Estimates, from a fitted model

For each compound: ML-estimated modulus of compression [GPa]; ML-estimated Debye temperature θ_D [K]; ML-estimated volume per atom [Å³]; ML-estimated melting point T_m [K]
NaEu₃F₁₀, 72 320 13.3 1251
Al8W5, 180 390 15.1 1957
TaN₀.₇₅Te₀.₂₅, 157 290 13.9 2329
V₃Sb₆.₀₈Te₀.₉₂, 78 240 22 1250
Ca₂ZnSb₂, 43.0 260 28 1354
Ca₅As₃, 47.9 310 27 1804
Rb₁.₈Cs₀.₂Ti₆Se₁₃, 31.2 190 26 1313
B₀.₇₂C₀.₂₈N₀.₆₇ (F-43m, No. 216), 388 1800 6.1 2069
AgMnF₃, 77 290 13.4 1032
Nd₂Mg₇Cr₃Ni₃, 63 300 19.3 993
Fe₀.₉₄₅Cs₀.₁₀₅Te, 23.6 160 25 1168
Gd₂MgCeO₆, 144 420 13.1 2217
MnGe₂Se₄, 36.0 190 24 935
Sn₂.₈₆N₃.₇₇O₀.₂₃, 170 470 13.0 1640
BaCuO₂ (barium cuprate), 85 330 16.1 1649
SrTe0.8Se0.2, 38.7 210 35 2045
TbRhO₂, 161 350 13.2 1993
Ti₀.₉₂Gd₀.₀₈O₂, 185 620 11.0 1879
TiGeSe₃ (R-3, No. 148), 36.0 220 23 1029
LiAl₂GaFe₂O₈, 181 660 9.9 1648
MnAl2H8, 33.0 490 9.9 704
Ho2Ga2Ag2O7, 134 320 13.7 1600
SrAl₂Si₁.₉C₀.₁O₈, 86 520 13.5 1866
CBi (Fm-3m), 75 200 19.4 1107